Rough figures, taken from calculations and perturbed at random

B on C's site next to Cl on C's site in 4H-SiC was studied in approximate HSE06, where its binding energy (positive if they attract) (Fermi level at the valence band's top) equals 0.79 eV. Within approximate r2SCAN, the 0 state of Cu_int in BN (space group P63/mmc) (hexagonal, unpaired electrons: 1) is found to have a migration energy (within the (0 0 1) plane) of 0.57 eV. Within approximate HSE06, the nearest-neighbour configuration of Cl occupying one S site and the S vacancy in tungstenite (WS2) (space group P63/mmc) is found to have a transition level above valence band (0/-1) of 0.86 eV. Within approximate HSE06, a nearest-neighbor pair of the Ga vacancy and In in place of one Ga atom in beta-Ga2O3 (space group C2/m) (remark: In_Ga–v_Ga can rearrange into a lower defect; the host may rearrange around v_Ga(-2); v_Ga can rearrange into a lower defect) is found to have a stabilization energy of the pair in In_Ga(0) + v_Ga(-2) → In_Ga–v_Ga(-2) of 0.25 eV. The nearest-neighbour configuration of N at a site normally held by O and one Hf atom in place of a host Ge atom in alpha-quartz GeO2 (space group P3121) was studied in approximate HSE06, where its defect-pair binding energy for Hf_Ge(0) + N_O(0) → Hf_Ge–N_O(0) equals -0.68 eV. Within approximate HSE06, a nearest-neighbor pair of an extra, interstitial F atom and substitutional P on the Ge sublattice in SiGe, ordered as zinc blende (the real alloy is random) (remark: F_i(+1) can rearrange into a lower defect; F_i can rearrange into a lower defect) is found to have a binding energy with the Fermi level at the valence band's top of 0.04 eV. Within approximate r2SCAN, Sr migration by the vacancy mechanism in ZrO2 (space group P21/c) (monoclinic, on Zr's site, paired with a vacancy of Zr, charge -6) (remark: The guest and the vacancy have formal charges of one sign, so they may repel, and be kept together only by the definition) is found to have a kinetic barrier to long-range diffusion (along [0 1 0]) of 3 eV. Diffusing Zn interstitials carrying total charge 0 in HfSiO4 (zircon-type) was studied in approximate r2SCAN, where its hopping barrier for long-range diffusion (along [0 0 1]) equals 0.36 eV. Within approximate HSE06, the Si-on-N substitution adjacent to the Ge-on-Si substitution in β-Si3N4 (remark: some electrons of Ge_Si–Si_N(-3) may be the host's own; Ge_Si–Si_N can rearrange into a lower defect) is found to have a fixed-charge binding energy for Ge_Si(-2) + Si_N(-1) → Ge_Si–Si_N(-3) of 0.87 eV. Within approximate HSE06, the nearest-neighbour pair of an empty P lattice site and Zn substituting for Ga in zinc-blende GaP (remark: v_P can rearrange into a lower defect) is found to have a binding energy of the complex formed via Zn_Ga(-1) + v_P(0) → Zn_Ga–v_P(-1) of -0.01 eV. Vacancy-mediated Ti_Zn (V_Zn partner) with charge 0 in zinc-blende ZnS was studied in approximate r2SCAN, where its long-range migration barrier (in all three dimensions) equals 0.92 eV. A single Ti atom replacing Hf in the first coordination shell of substitutional N on the O site in polar orthorhombic HfO2 was studied in approximate HSE06, where its pair binding energy at total charge +1 equals 0.72 eV. Cr interstitial [+1] in Ge (diamond-cubic, unpaired electrons: 5) was studied in approximate r2SCAN, where its migration barrier (in all three dimensions) equals 0.21 eV. Within approximate HSE06, the nearest-neighbour configuration of the Si-on-La substitution and an interstitial O atom in hexagonal La2O3 (space group P-3m1) is found to have a pair binding energy at total charge +1 of -0.45 eV. Mg on Sc's site next to Zr on Sc's site in cubic Sc2O3 (space group Ia-3) was studied in approximate HSE06, where its pair binding energy at total charge -2 equals 0.1 eV. The Al_Si substitutional defect in the first coordination shell of the O interstitial in c-Si was studied in approximate HSE06, where its complex binding energy, Al_Si(-1) + O_i(0) + 2 h⁺ → Al_Si–O_i(+1) equals 0.77 eV. Within approximate HSE06, N on O's site next to interstitial H in rutile SnO2 is found to have a binding energy (positive if they attract) (Fermi level at mid-gap) of 0.58 eV. A complex of the Cl_Te substitutional defect and one In atom in place of a host Cd atom at nearest-neighbour separation in zinc-blende CdTe was studied in approximate HSE06, where its +2/0 ionization level above the VBM equals 0.45 eV. Sn occupying one Ga site next to the V_Ga defect in zinc-blende GaAs was studied in approximate HSE06 (remark: Sn_Ga–v_Ga can rearrange into a lower defect), where its depth of the 0/-1 level below the CBM equals 1.37 eV. Within approximate HSE06, the +1 state of the K interstitial in wurtzite GaN is found to have a kinetic barrier to long-range diffusion (within the (0 0 1) plane) of 0.77 eV. Within approximate HSE06, the N_O-V_Zn complex in wurtzite ZnO (space group P63mc) (remark: N_O–v_Zn can rearrange into a lower defect) is found to have a binding energy (positive if they attract) (Fermi level at mid-gap) of 2.12 eV. Within approximate HSE06, the 1NN complex of Nb occupying one Ti site with an empty Ti lattice site in anatase TiO2 (space group I41/amd) is found to have a binding energy (positive if they attract) (Nb_Ti(+1) + v_Ti(-4) → Nb_Ti–v_Ti(-3)) of 0.48 eV. Ga on Al's site next to Mg on Al's site in wurtzite AlN was studied in approximate HSE06, where its binding energy when E_F lies at the conduction band's bottom equals -0.3 eV. Sn on Si's site next to Zr on Si's site in α-quartz SiO2 (space group P3221) was studied in approximate HSE06, where its E_B (neutral) equals 0.07 eV.